Estimates, from a fitted model

For each compound: ML-estimated band gap [eV]; ML-estimated incompressibility [GPa]; ML-estimated heat of formation [eV/atom]; ML-estimated melting point [K]; ML-estimated Youngs modulus [GPa]
TbLiTe2 1.68, 34, -1.47, 1563, 50
Zn0.3Be0.7Se [F-43m, cubic] 3.84, 79, -0.90, 1778, 109
Ni0.87Fe0.13O 3.74, 190, -1.31, 1949, 218
TmPS4 [I41/acd] 2.99, 48, -1.18, 1266, 56
Dy1.5Er0.5Se4S11 1.93, 20, -0.66, 738, 27.5
GeBaSe3 1.96, 28, -1.22, 1164, 37.1
CsFe(SO3)2 3.22, 32, -1.69, 905, 46.9
Al0.25Ga1.75HgS4 2.89, 49, -0.77, 1265, 61